A fitted model's guesses for real and hypothetical materials (not first-principles results):

Q: What does ML-HSE give for non-crystalline aluminum silicon yttrium oxynitride (Al₀.₄₇Si₀.₃Y₀.₂₃O₁.₅₂₉N₀.₀₈) (remark: a learned potential made the glass)?
A: The estimated band gap including tail states is 5.0 eV.

Q: What does ML-r²SCAN give for the (0001) surface of FeAu3Zn12 (space group P-6m2)?
A: The F adsorption energy (r2SCAN) is -0.8 eV.

Q: What does ML-r²SCAN give for ZrPt3 on GaN(000-1)?
A: The interfacial energy per unit area (γ_int) is 1.4 J/m2.

Q: What does ML-r²SCAN give for PbRh₂Pt₂ (space group Cmmm)?
A: The formation energy is -0.1 eV atom⁻¹.

Task: estimate the ML-r2SCAN+rVV10 result for Au₃Ag₂LiI₁₂ (space group P4̄2m) (remark: without LO-TO splitting).
Answer: ω_max(Γ) 235 1/cm

Task: estimate the ML-r2SCAN+rVV10 with HSE06 band edges result for the AgInS₂(110) [I4̄2d]/SiO₂(011̄1) [P3₂21] interface.
Answer: valence band discontinuity ΔEv (positive if higher in AgInS₂) 3.1 eV

Task: estimate the ML-GW (G₀W₀@r2SCAN) result for SnZn₃Rb₂P₄ (space group C222).
Answer: estimated band gap Eg 1.2 eV

Task: estimate the ML-r²SCAN result for BiGd₇O₁₂ (space group I2₁2₁2₁).
Answer: optical permittivity ε_opt 4.3

Task: estimate the ML model of a dielectric-dependent hybrid + spin-orbit coupling result for a NaTaO₃/KₓAg₁₋ₓTaO₃ (x = 0.5) heterostructure grown on SrSnO₃(001) (remark: this method failed a lab check).
Answer: valence band discontinuity ΔEv (positive if higher in NaTaO₃) -0.2 eV

Task: estimate the ML-r2SCAN+rVV10 result for Cd₄Te₃S (space group Pmm2).
Answer: Tr(κL)/3 of the isotopically pure material at 300 K (BTE, r2SCAN functional) 3 W/m-K

Task: estimate the ML-r2SCAN+rVV10 result for Pd(110) [Fm3̄m] on Si(100) [Fd3̄m], coincidence cell 3 (remark: this method failed a lab check).
Answer: ideal work of separation 4.4 J/m2

Task: estimate the ML-r2SCAN+rVV10 with HSE06 band edges result for Pm-3m RbAu(110) on P-4m2 InGaSb2(100) [zincblende (110)].
Answer: valence band discontinuity ΔEv (positive if higher in RbAu) -0.4 eV